formula  space group  functional  result
calcium zirconium nitride CaZr8N4  I4/m, No. 87  ML-r²SCAN  interband part of Im ε(ω) at a photon energy of 0.5 eV 53
SrCa8Ti2Zn4W8  I4/mmm, No. 139  ML-r²SCAN  intensity reflection coefficient at 550 nm 50.2 %
Cu3Bi intermetallic  Pmma, No. 51  ML-r²SCAN  atomisation energy per atom including spin-orbit effects 3.18 eV/atom
Cu2MgTe3  P21/m  ML-r²SCAN  magnetisation μ0M 0.016 T